Estimated by a model fitted to DFT

compound & functional & remark & work of separation [J/m²] \\
\hline
tetragonal Ag2BaGeS4 (110)/orthorhombic sodium tetrafluoroaluminate (010) interface & estimated r²SCAN+rVV10 & - & 0.3 \\
cubic sodium hydride (100)/cubic barium stannate (100) interface & estimated r²SCAN+rVV10 & - & 1.4 \\
iridium (111)/germanium dioxide (100) (rutile type) & estimated r²SCAN+rVV10 & this method failed a lab check: a work of adhesion's change between two substrates & 1 \\
Al3Sc(111) on Na2O(111) (antifluorite structure) & estimated r²SCAN+rVV10 & this method failed a lab check: a work of adhesion's change between two substrates & 0.5 \\
bismuth (0001)/C40-type niobium disilicide (0001) & estimated r²SCAN+rVV10 & this method has passed no lab check, and failed one on pairs that react & 1.3 \\
cubic niobium (110)/cubic LaPt2 (110) interface & estimated r²SCAN+rVV10 & - & 3.6 \\
P6/mmm LaGa2(10-11) on I4/mcm CoSn2(100) & estimated r²SCAN+rVV10 & - & 1.8 \\
orthorhombic titanium digermanide (111)/hexagonal technetium (0001) interface & estimated r²SCAN+rVV10 & - & 3.3 \\
Cmcm YGe(010) on Pm-3m VIr3(100) & estimated r²SCAN+rVV10 & - & 4 \\
hexagonal tantalum diboride (0001)/cubic platinum (110) interface & estimated r²SCAN+rVV10 & - & 6.2 \\
monoclinic indium niobate (010)/monoclinic titanium trisulfide (001) interface & estimated r²SCAN+rVV10 & - & 0.4 \\
bismuth (0001)/rutile-type zinc fluoride (100) & estimated r²SCAN+rVV10 & this method has passed no lab check, and failed one on pairs that react & 0.3 \\
Sc(0001) on B-ended VB2(0001) (aluminium diboride structure) & estimated r²SCAN+rVV10 & this method has passed no lab check, and failed one on pairs that react & 5.8 \\
Cmcm VB(010) on Pm-3m ScPt3(110) & estimated r²SCAN+rVV10 & - & 5.5 \\
hexagonal tantalum diboride (10-12)/orthorhombic FeAl3Si2 (001) interface & estimated r²SCAN+rVV10 & - & 3.5 \\
zinc (0001)/TaN-ended ε-Fe2N-type ditantalum nitride (10−11) & estimated r²SCAN+rVV10 & this method has passed no lab check, and failed one on pairs that react & 2 \\
yttrium (0001)/hafnium oxide (001) (tetragonal zirconia type) & estimated r²SCAN+rVV10 & this method failed a lab check: a work of adhesion's change between two substrates & 2.2 \\
cubic SmRh (110)/cubic vanadium nitride (100) interface & estimated r²SCAN+rVV10 & - & 2.5 \\
magnesium (0001)/calcite-type calcium carbonate (10−14) & estimated r²SCAN+rVV10 & this method failed a lab check: a work of adhesion's change between two substrates & 0.5 \\
orthorhombic Cu2SnTe3 (010)/tetragonal zirconium monosulfide (001) interface & estimated r²SCAN+rVV10 & - & 0.5 \\
P-3m1 Ta2C(01-11) on Fm-3m Ir(100) & estimated r²SCAN+rVV10 & - & 5.4 \\
orthorhombic platinum digermanide (010)/tetragonal Ca4Sb2O (001) interface & estimated r²SCAN+rVV10 & this method failed a lab check: work of separation & 0.9 \\
tetragonal zirconia (101)/monoclinic gallium(III) sulfide (010) interface & estimated r²SCAN+rVV10 & - & 0.6 \\
cubic Ba3SnO (100)/cubic bismuth germanate (100) interface & estimated r²SCAN+rVV10 & this method failed a lab check: work of separation & 2.1 \\